A fitted model's guesses for materials that may not exist (not calculations):

* CaZn$_2$As$_2$ (space group P$\bar{3}$m1), Sr substituting for Ca: ML-hybrid DFT (HSE06) (remark: further charges may be stable) ε(0/1−) − E$_v$ 1.47 eV